Surrogate-model predictions for materials that may not exist

orthorhombic La₂Ta₃O₈S₂ (space group Pnnm, #58) / ML-r2SCAN meta-GGA / electron effective mass 3.7 m₀
AcAlO3 (space group Pm-3m) / ML-r2SCAN+U / E_f -3.69 eV per atom
hexagonal Sr₂CaTeO₆ (space group P-62m, #189) / ML-r2SCAN meta-GGA / hole mass 3.02 m₀
OsHf on a HfO₂ substrate / ML-r2SCAN meta-GGA (remark: a learned potential made the glass) / unrelaxed work of adhesion 3.78 J/m^2
Si0.4375Ge0.5625/Si0.125Ge0.875 on Ge(001) / ML-HSE06 + SOC (remark: this method failed a lab check) / ΔEc (Si₀.₁₂₅Ge₀.₈₇₅ relative to Si₀.₄₃₇₅Ge₀.₅₆₂₅) 0.30 eV
monoclinic KInGe₂O₆ (space group C2/c, #15) / ML-r2SCAN meta-GGA / hole mass 4.8 m₀
Ag, dilute Sn solute / ML-r2SCAN meta-GGA / enthalpy of solution from the pure element 0.04 eV
InGaAs₂ (100) [zincblende (110)] with a Co₂FeAl (111) overlayer / ML-r2SCAN+rVV10 with HSE06 band edges (remark: this method failed a lab check) / Ec − EF at the interface -0.01 eV
rhombohedral SrSc₁₄Al₁₅InNi₇ (space group R-3m, #166), (10-14) face / ML-r2SCAN meta-GGA / surface formation energy 1.53 J/m^2
Pd, dilute Mn solute / ML-r2SCAN meta-GGA / enthalpy of solution from the pure element -1.64 eV
Al0.3125Ga0.6875Sb/MgS0.1875Se0.8125 on InP(110) / ML-HSE06 + SOC (remark: this method failed a lab check) / ΔEc (MgS₀.₁₈₇₅Se₀.₈₁₂₅ relative to Al₀.₃₁₂₅Ga₀.₆₈₇₅Sb) 0.07 eV
amorphous SiO₂–HfO₂ dielectric stack incorporating a layer of Ba–Li–O with cation fractions of 50% Ba and 50% Li / ML-r2SCAN meta-GGA (remark: a learned potential made the glass; this method failed a lab check; the HfO2 is largely crystalline) / threshold voltage shift -1.199 V
F-43m CdS(110) on C2221 BaNb2O6(010) / ML-r2SCAN+rVV10 with HSE06 band edges / ΔEv (CdS relative to BaNb₂O₆) 1.81 eV
MoC on amorphous HfSiO4 / ML-r2SCAN meta-GGA (remark: a learned potential made the glass) / unrelaxed work of adhesion 1.14 J/m^2
B-H-N glass (37 at.% H and 23 at.% N, balance B, 2.467 g/cm3) / ML-r2SCAN+rVV10 (remark: a learned potential made the glass) / Young's modulus 344 GPa
Mo12Rh3Pd (space group Pmmm) / ML-r2SCAN meta-GGA / predicted band-gap energy 0.00 eV
rhombohedral HfW₇S₁₆ (space group R3m, #160) / ML-HSE06+D3 / E_f -0.95 eV per atom
orthorhombic SrMg₃Ge₂ (space group Pnma, #62), Mg and Sr on each other's sites, charge: 0 / ML-r2SCAN meta-GGA / site-exchange energy for two neighboring atoms 1.43 eV
VH₂/Ge (110) stack / ML-r2SCAN meta-GGA / interface energy 1.19 J/m^2
triclinic Bi₇CrIn₂₄Te₄₈ (space group P1, #1) / ML-r2SCAN+rVV10 / compression modulus 21.1 GPa
Be2CoTeO6 (space group C2/c) / ML-r2SCAN+U (remark: without LO-TO splitting) / highest phonon wavenumber at q = 0 (without LO–TO splitting) 892 1/cm
CuCd2GaS4 (space group P2) / ML-HSE06 hybrid DFT / predicted band-gap energy 1.82 eV
monoclinic Mg₂HgW₂Se₈ (space group Pc, #7) / ML-r2SCAN+rVV10 / predicted band-gap energy 0.85 eV
ZnO (11-20)/LaCuOSe (102) / ML-r2SCAN+rVV10 with HSE06 band edges / ΔEv (ZnO relative to LaCuOSe) -1.85 eV